Rough figures, taken from calculations and perturbed at random.

With exchange and correlation described by approximate HSE06 hybrid DFT, the transition level above valence band (-1/-2) for the Ca-Nb pair (Ca_Hf–Nb_Hf) in monoclinic hafnium dioxide is 3.81 eV.
The short answer is that the approximate r2SCAN meta-GGA transition level above valence band (+1/-1) for a Zr-for-La substitution in hexagonal lanthanum(III) oxide is about 4.48 eV.
Entry for the Mg-Zr pair (Mg_Si–Zr_Si) in quartz (silicon dioxide) (P3₂21) (remark: Mg_Si–Zr_Si(0) has rearranged away from the named sites; the host may rearrange around Mg_Si–Zr_Si(0)): approximate HSE06 hybrid DFT transition level above valence band (0/-2) = 3.62 eV.
For the Ba-vacancy pair (Ba_Hf–V_O) in m-hafnium dioxide, we find the approximate PBE0 transition level above valence band (0/-1) to be about 4.79 eV.
